Machine-learning estimates, not calculations

ML-estimated r2SCAN+rVV10 predicts that the BaZnOS(110)/Bi2O3(010) interface has a work of separation of 0.97 J/m².
ML-estimated r2SCAN+rVV10 predicts that Fd-3m YIr2(100) on R-3m SrSn2As2(0001) has a work of separation of 1.85 J/m².